Estimates, from a fitted model

Columns: ML-estimated Debye temperature [K]; ML-estimated formation enthalpy [eV/atom]; ML-estimated highest phonon frequency [cm⁻¹]; ML-estimated bulk modulus B [GPa]
Lu₃Ge₄Pd₄ is 273 -0.9 240 130
LaB₇TaO₁₅ is 473 -2.9 1600 72
Pt₂Cu is 289 -0.07 220 232
MgMn₆Si₆ (#191) is 651 -0.30 470 156
W₆Co₆Ga is 372 -0.07 320 296
NdZn2OF5 is 363 -3.2 650 96
Mo₆LuGe₆ is 462 -0.31 330 183
ReRhSi is 372 -0.50 430 261
Bi₂HfTe₅ is 162 -0.45 160 35.2
B1.13Mo5P1.87 (I4/mcm) is 495 -0.47 570 275
Mo₂TbGe₂C is 352 -0.45 560 158
Li2Pb2Sb2O is 166 -0.69 460 38.4
SnIrDy is 244 -0.9 210 132
YPPd is 323 -1.4 280 119
Cu7Se4 is 214 -0.19 220 79
V0.92Nb0.08 (Im-3m) is 359 -0.05 300 164